formula, space group, system, theory, result
orthorhombic MgNiF4, #36, at 300 K, ML-r2SCAN+U, kL (no isotope scattering) 8.0 W m⁻¹ K⁻¹
orthorhombic KEuPO4, #62, at 300 K, ML-r²SCAN, kL (no isotope scattering) 1.25 W m⁻¹ K⁻¹
triclinic CaAs2I8, #2, at 300 K, ML-r2SCAN+rVV10, kL (no isotope scattering) 0.36 W m⁻¹ K⁻¹
orthorhombic SrHfSnS5, #74, -, ML-r2SCAN+rVV10, "directionally averaged lattice thermal conductivity κl at 300 K for a monoisotopic composition (Peierls–Boltzmann equation, r2SCAN) 1.63 W m⁻¹ K⁻¹"